Estimates, from a fitted model

# ML-estimated effective mass [m₀]; ML-estimated Debye temperature Θ_D [K]
Cd1.15In1.7Sn0.15O3.7S0.3: 0.21, 332
Y6Be2Te11: 0.48, 208
I3N: 0.9, 102
Rb4ZnIn2S6: 0.34, 194
lanthanum sulfoiodide: 1.1, 189
MgCr2Se4 (Fd-3m): 0.48, 265
AgZrAsO: 0.33, 280
Cd1.4065In1.1Cu0.0435Sn0.45O4: 0.20, 372
indium trichloride: 0.60, 166
beryllium gallium selenide BeGa2Se4: 0.25, 291
Cs3Al(PO4)2: 0.50, 282
barium zirconium selenide: 0.34, 223
ruthenium neodymium sulfide Ru0.96Nd0.04S1.96: 0.43, 526
AlZnInO4: 0.30, 532
potassium rubidium zinc arsenide K3Rb3Zn3As4: 0.14, 206
cesium cerium zinc bromide Cs8CeZn2Br16: 15, 117